rhombohedral ZrBi2SrO6 in R3
functional: ML-r2SCAN
birefringence: 0.083

tetragonal Sc3Te in I4/mmm
functional: ML-r2SCAN
stiffness coefficient c66: 62.9 GPa

YHoO3 in P63mc
functional: ML-HSE06
birefringence: 0.023

tetragonal PdFr2F4 in P4/mmm
functional: ML-r²SCAN shifted to the HSE06 gap
lowest photon energy with direct absorption coefficient α_dir ≥ 10 μm⁻¹: 6.75 eV

triclinic CdMgNa14S9 in P-1, at 300 K
functional: ML-r2SCAN
lattice contribution to the thermal conductivity with 100 nm grains: 1.12 W m-1 K-1

La2Ni3Cu in Fmmm
functional: ML-r2SCAN
lowest unscreened intraband plasma energy over electric-field directions: 2.86 eV

Ba2Pd3CuAl4 in P-4m2
functional: ML-r2SCAN
elastic modulus (E): 42.7 GPa

trigonal Zn6CuGe2Pd9Pt2 in P3m1
functional: ML-r2SCAN
maximum spin moment within an atomic sphere: 0.38 Bohr magnetons

monoclinic TaNpBa2O6 in C2/m, at 300 K
functional: ML-r2SCAN
frequency below which phonons contribute 50% of κL: 67.5 cm-1

monoclinic Sn2Sr3As4 in P21/c
functional: ML-r²SCAN+rVV10
estimated bandgap volume deformation potential αV: 1.95 eV

monoclinic Pt4La2Ca3 in P21/c
functional: ML-r2SCAN
interband contribution to ε2 at 0.5 eV: 62

Na2MgCdBr6 in Pm
functional: ML-r²SCAN+rVV10
estimated direct band gap with SOC: 3.51 eV

NbPt2Cu in Pmmn
functional: ML-r2SCAN
wavelength of the dip in R(λ): 510 nm

Mg2Ga5Al2 in P-1
functional: ML-r2SCAN
interband contribution to ε2 at 0.75 eV: 90

SrNb4O6(001)/KNdTe2(0001), coincidence cell 2
functional: ML-r²SCAN+rVV10
interface dipole: 1.12 eV

monoclinic Sn2Zn2NP3 in C2
functional: ML-r2SCAN
valence-band Fröhlich constant: 0.260

orthorhombic Y4O4Se3 in Amm2
functional: ML-r2SCAN
(e31,f²/ε)_max: 19.53 GPa

orthorhombic Ni8Y3LiI8 in Pmn21
functional: ML-r2SCAN
lowest unscreened intraband plasma energy over electric-field directions: 0.10 eV

triclinic Mn2RbK3GeF12 in P-1
functional: ML-r²SCAN shifted to the HSE06 gap
refractive index for 589 nm light polarised parallel to the c-axis: 1.45

monoclinic MgY3S2 in Pm
functional: ML-r2SCAN
atomization energy per atom: 4.79 eV/atom

TaC(100)/Cu(110), coincidence cell 4
functional: ML-r²SCAN+rVV10
contact potential difference: -0.94 eV

monoclinic Ag2Cs3RbP2 in Pm
functional: ML-r²SCAN+rVV10 shifted to the HSE06 gap
α at 589 nm (direct transitions only): 2.9 per μm

AgNbF6 in C2/m
functional: ML-r²SCAN shifted to the HSE06 gap
lowest photon energy with direct absorption coefficient α_dir ≥ 1 μm⁻¹: 4.46 eV

orthorhombic Sr2Zr3Ga7Si2Ru14 in Imm2
functional: ML-r2SCAN
interband contribution to ε2 at 3 eV: 15.7

orthorhombic PbV2Hf2Sr13O22 in Pmm2
functional: ML-r²SCAN shifted to the HSE06 gap
refractive index for 589 nm light polarised parallel to the c-axis: 2.01

triclinic AuHgEu2PrO5 in P-1, at 300 K
functional: ML-r2SCAN
τ_median of heat-conducting phonons: 21.9 ps

tetragonal Al4Au5Ir9Cr8 in P4/mmm
functional: ML-r2SCAN
calculated density: 14.3 g/cm³

orthorhombic Zn2Tm3Si3 in Cmcm
functional: ML-r2SCAN
solar absorptance αs (opaque): 48.6 %

tetragonal silver gallium diselenide in I-42d, Ga-on-Se antisite defect (Ga_Se), in the growth that favours it most
functional: ML-r²SCAN+rVV10 with HSE06 band edges
remark: further charges may be stable
defect formation energy at the valence band maximum (q = +1): 1.93 eV

monoclinic As4Se2S3 in C2/c
functional: ML-r²SCAN and r²SCAN+rVV10
birefringence: 0.778

orthorhombic Bi3Cu3V5O20 in Pmmm
functional: ML-r²SCAN+rVV10
energy advantage of parallel spin alignment over the best alternative arrangement: -4 meV per magnetic atom

tetragonal Mg3Ca4 in I4/mmm
functional: ML-r2SCAN
negative ratio of transverse to axial strain: 0.246